a-Al2O3–SiO2–La2O3 (30.1 mol% Al2O3, 49.6 mol% SiO2, 20.3 mol% La2O3); ML-r²SCAN (remark: a learned potential made the glass); formation energy: -3.25 eV/atom
amorphous Si10Ge13Sb7Se47S23; ML-r2SCAN+D3 (remark: a learned potential made the glass); formation energy: -0.27 eV/atom
a-SiO2–La2O3 (77.3 mol% SiO2, 22.7 mol% La2O3); ML-r²SCAN (remark: a learned potential made the glass); formation energy: -3.24 eV/atom
a-Si26Se74 (at.%); ML-r2SCAN+D3 (remark: a learned potential made the glass); formation energy: -0.30 eV/atom
a-Ga11Ge46Te7Se36 (at.%); ML-r2SCAN+D3 (remark: a learned potential made the glass); formation energy: -0.14 eV/atom
amorphous Ge22Si9Sb8S61; ML-r2SCAN+D3 (remark: a learned potential made the glass); formation energy: -0.35 eV/atom
a-Si0.65Y0.26Al0.09O1.56N0.17; ML-r²SCAN (remark: a learned potential made the glass); formation energy: -2.94 eV/atom
amorphous Sb8Si16Se76; ML-r2SCAN+D3 (remark: a learned potential made the glass); formation energy: -0.20 eV/atom
a-SiO2–Sc2O3 (95.3 mol% SiO2, 4.7 mol% Sc2O3); ML-r²SCAN (remark: a learned potential made the glass); formation energy: -2.97 eV/atom
amorphous Sb18Te13S69; ML-r2SCAN+D3 (remark: a learned potential made the glass); formation energy: -0.03 eV/atom
a-Ge7Si28Te52Se13 (at.%); ML-r2SCAN+D3 (remark: a learned potential made the glass); formation energy: -0.05 eV/atom
a-As20Te58Se22 (at.%); ML-r2SCAN+D3 (remark: a learned potential made the glass); formation energy: 0.08 eV/atom
a-Ge5As16Se53S26 (at.%); ML-r2SCAN+D3 (remark: a learned potential made the glass); formation energy: 0.00 eV/atom
a-SiO2–La2O3–Al2O3 (75.8 mol% SiO2, 18 mol% La2O3, 6.2 mol% Al2O3); ML-r²SCAN (remark: a learned potential made the glass); formation energy: -3.19 eV/atom
amorphous Sb13Si4Te68S15; ML-r2SCAN+D3 (remark: a learned potential made the glass); formation energy: 0.00 eV/atom
a-As37Sb19Te35Se9 (at.%); ML-r2SCAN+D3 (remark: a learned potential made the glass); formation energy: 0.06 eV/atom
amorphous As74Sr26 oxide; ML-r²SCAN (remark: a learned potential made the glass); formation energy: -2.16 eV/atom
amorphous Si57Al43 oxynitride with 32% N; ML-r²SCAN (remark: a learned potential made the glass); formation energy: -2.32 eV/atom
amorphous Sr48Y31Ge21 oxide; ML-r²SCAN (remark: a learned potential made the glass); formation energy: -3.06 eV/atom
a-Si0.58Mg0.25Y0.17O1.01N0.43; ML-r²SCAN (remark: a learned potential made the glass); formation energy: -2.48 eV/atom
amorphous Si62Ta38 oxide; ML-r²SCAN (remark: a learned potential made the glass); formation energy: -2.93 eV/atom
amorphous Si45Y31Sc19Ti5 oxide; ML-r²SCAN (remark: a learned potential made the glass); formation energy: -3.36 eV/atom
a-Sc2O3–SiO2–Al2O3 (34.1 mol% Sc2O3, 51.9 mol% SiO2, 14.1 mol% Al2O3); ML-r²SCAN (remark: a learned potential made the glass); formation energy: -3.29 eV/atom
a-Si0.46Sc0.23Al0.17La0.14O1.24N0.33; ML-r²SCAN (remark: a learned potential made the glass); formation energy: -2.83 eV/atom
a-Ta2O5–SiO2 (57.5 mol% Ta2O5, 42.5 mol% SiO2); ML-r²SCAN (remark: a learned potential made the glass); formation energy: -2.91 eV/atom
a-Ga9Sb36Se55 (at.%); ML-r2SCAN+D3 (remark: a learned potential made the glass); formation energy: -0.26 eV/atom
a-Al2O3–SiO2–Ta2O5 (38 mol% Al2O3, 54 mol% SiO2, 8 mol% Ta2O5); ML-r²SCAN (remark: a learned potential made the glass); formation energy: -3.00 eV/atom
a-Ta2O5–SiO2–SrO–TiO2 (28.2 mol% Ta2O5, 50 mol% SiO2, 10.3 mol% SrO, 11.5 mol% TiO2); ML-r²SCAN (remark: a learned potential made the glass); formation energy: -2.99 eV/atom
a-MgO–SiO2 (55 mol% MgO, 45 mol% SiO2); ML-r²SCAN (remark: a learned potential made the glass); formation energy: -2.93 eV/atom
a-Si0.9Ti0.1O1.56N0.3; ML-r²SCAN (remark: a learned potential made the glass); formation energy: -2.57 eV/atom
a-Al9As15Te25Se51 (at.%); ML-r2SCAN+D3 (remark: a learned potential made the glass); formation energy: -0.14 eV/atom
a-Ga11Sb33Se12S44 (at.%); ML-r2SCAN+D3 (remark: a learned potential made the glass); formation energy: -0.30 eV/atom